Neural-network predictions.

We ran ML-r²SCAN on the Ni(As) alloy at 900 K and found that its free energy change per solute atom on segregation from the bulk to grain boundaries is -0.6 eV. We ran ML-r²SCAN on Al in contact with AlAs(110) and found that its interfacial energy σ is 1.0 J/m2. We ran ML-r²SCAN on a neutral Si vacancy in Zn2SiO4 [I-42d] (Si-rich) and found that its energy of formation is 13.9 eV. We ran ML-r2SCAN+rVV10 on Ag2MgSnSe2S2 [#42] and found that its estimated band gap is 0.6 eV. We ran ML-r²SCAN on a (111)-oriented surface of Mn8PtRh3 [#123] and found that its workfunction is 4.3 eV. When amorphous SnAlSiGaOx (Sn:Al:Si:Ga = 62:20:11:7) is calculated with ML-r2SCAN+rVV10 (remark: a learned potential made the glass), the density (d) is 5.5 g/cm³. When (Ti,Zr)O_x-inserted amorphous SiO2/HfO2 (inserted cations: 75% Ti, 25% Zr) is calculated with ML-r²SCAN (remark: a learned potential made the glass; this method failed a lab check; the HfO2 is largely crystalline), the ΔV_th is -0.07 V. We ran ML-r2SCAN+rVV10 on TiSi2(111) [Fddd] grown on fcc Cu(111) (remark: this method failed a lab check) and found that its work of separation (WoS) is 2.8 J/m2.